Q: What does ML-HSE06+SOC give for the Si0.03125Ge0.96875/Al0.0625Ga0.9375As heterojunction (substrate: Ge(110)) (remark: this method failed a lab check)?
A: The ΔEv (Si0.03125Ge0.96875 relative to Al0.0625Ga0.9375As) is 0.62 eV.

Task: estimate the ML-HSE06+SOC result for the AlAs0.75Sb0.25/GaAs0.5625P0.4375 heterojunction (substrate: InP(001)) (remark: this method failed a lab check).
Answer: ΔEv (AlAs0.75Sb0.25 relative to GaAs0.5625P0.4375) -0.27 eV

Q: What does ML-HSE06+SOC give for the Al0.9375Ga0.0625As/In0.25Ga0.75As0.3125P0.6875 heterojunction (substrate: GaAs(001)) (remark: this method failed a lab check)?
A: The ΔEv (Al0.9375Ga0.0625As relative to In0.25Ga0.75As0.3125P0.6875) is -0.26 eV.

Task: estimate the ML-HSE06+SOC result for the Al0.8125Ga0.1875P/In0.125Al0.875As heterojunction (substrate: In0.25Al0.75As(001)) (remark: this method failed a lab check).
Answer: ΔEv (Al0.8125Ga0.1875P relative to In0.125Al0.875As) -0.19 eV

Task: estimate the ML-HSE06+SOC result for AlAs0.875Sb0.125/GaAs0.8125P0.1875 on Al0.9375Ga0.0625As(110) (remark: this method failed a lab check).
Answer: ΔEv (AlAs0.875Sb0.125 relative to GaAs0.8125P0.1875) -0.24 eV

Q: What does ML-HSE06+SOC give for the GaAs/GaAs0.5625Sb0.4375 heterojunction (substrate: AlP(001)) (remark: this method failed a lab check)?
A: The ΔEv (GaAs relative to GaAs0.5625Sb0.4375) is -0.65 eV.

Q: What does ML-HSE06+SOC give for the Al0.5625Ga0.4375As0.4375Sb0.5625/In0.1875Al0.5625Ga0.25As heterojunction (substrate: InP(110)) (remark: this method failed a lab check)?
A: The ΔEv (Al0.5625Ga0.4375As0.4375Sb0.5625 relative to In0.1875Al0.5625Ga0.25As) is 0.46 eV.

Task: estimate the ML-HSE06+SOC result for the InAs0.5Sb0.5/Al0.5625Ga0.4375Sb heterojunction (substrate: Al0.75Ga0.25Sb(001)) (remark: this method failed a lab check).
Answer: ΔEv (InAs0.5Sb0.5 relative to Al0.5625Ga0.4375Sb) 0.11 eV

Q: What does ML-HSE06+SOC give for the ZnS0.3125Te0.6875/InSb heterojunction (substrate: GaP(001)) (remark: this method failed a lab check)?
A: The ΔEv (ZnS0.3125Te0.6875 relative to InSb) is -1.36 eV.

Task: estimate the ML-HSE06+SOC result for the MgSe/Si0.53125Ge0.46875 heterojunction (substrate: Ge(110)) (remark: this method failed a lab check).
Answer: ΔEv (MgSe relative to Si0.53125Ge0.46875) -1.96 eV

Q: What does ML-HSE06+SOC give for the Hg0.5625Zn0.3125Cd0.125S0.125Se0.875/In0.9375Al0.0625As0.5625Sb0.4375 heterojunction (substrate: InP(001)) (remark: this method failed a lab check)?
A: The ΔEv (Hg0.5625Zn0.3125Cd0.125S0.125Se0.875 relative to In0.9375Al0.0625As0.5625Sb0.4375) is -0.99 eV.

Q: What does ML-HSE06+SOC give for the GaP/Al0.1875Ga0.8125As0.625P0.375 heterojunction (substrate: GaAs0.5P0.5(110)) (remark: this method failed a lab check)?
A: The ΔEv (GaP relative to Al0.1875Ga0.8125As0.625P0.375) is -0.20 eV.

Q: What does ML-HSE06+SOC give for the In0.5Al0.5As/MgS0.3125Se0.6875 heterojunction (substrate: InP(110)) (remark: this method failed a lab check)?
A: The ΔEv (In0.5Al0.5As relative to MgS0.3125Se0.6875) is 1.82 eV.

Task: estimate the ML-HSE06+SOC result for the In0.3125Ga0.6875P/AlP heterojunction (substrate: GaP(001)) (remark: this method failed a lab check).
Answer: ΔEv (In0.3125Ga0.6875P relative to AlP) 0.75 eV

Q: What does ML-HSE06+SOC give for the GaAs0.875Sb0.125/In0.25Al0.75As heterojunction (substrate: InP(001)) (remark: this method failed a lab check)?
A: The ΔEv (GaAs0.875Sb0.125 relative to In0.25Al0.75As) is 0.59 eV.

Task: estimate the ML-HSE06+SOC result for the AlP/In0.3125Al0.5Ga0.1875As0.625P0.375 heterojunction (substrate: In0.8125Ga0.1875P(001)) (remark: this method failed a lab check).
Answer: ΔEv (AlP relative to In0.3125Al0.5Ga0.1875As0.625P0.375) -0.35 eV